Surrogate-model predictions

α-quartz SiO2, Y atom occupying a Si site beside B on the Si site
functional: ML-HSE06
fixed-charge binding energy for B_Si(0) + Y_Si(0) → B_Si–Y_Si(0): 1.8 eV

diamond cubic Si (space group Fd-3m), B on Si's site next to Pd on Si's site
functional: estimated HSE06
binding energy of the 0 complex: 0.45 eV

monoclinic Ga2O3, C replacing an O atom paired with a vacancy on the Ga site
functional: estimated HSE06
fixed-charge binding energy for C_O(+4) + v_Ga(-1) → C_O–v_Ga(+3): 6.89 eV

3C-SiC, Be on the Si sublattice with O on the C sublattice as its nearest neighbour
functional: ML-predicted HSE06
binding energy (positive if they attract) (between neutral defects): 5.9 eV

baddeleyite-type HfO2, complex formed by a N interstitial and a vanadium interstitial
functional: surrogate hybrid DFT (HSE06)
complex binding energy for N_i⁺¹ + vanadium_i⁺³ ⇌ (N_i-vanadium_i)⁺⁴ (energy released on pairing): -0.16 eV

CuAu-type InGaAs2, Li substituting for Ga immediately neighbouring S substituting for As, an ordered alloy
functional: ML-predicted HSE06
binding energy in the neutral charge state: 1.53 eV

alpha-Al2O3 (space group R-3c), substitutional Ta on the Al sublattice paired with a missing O atom
functional: ML-predicted HSE06
energy released by the reaction Ta_Al(+1) + v_O(0) → Ta_Al–v_O(+1): 1.47 eV

wurtzite GaN (space group P63mc), Ag_Ga-F_N complex
functional: ML-HSE06
binding energy (positive if they attract) (Ag_Ga(-1) + F_N(+2) → Ag_Ga–F_N(+1)): 1.93 eV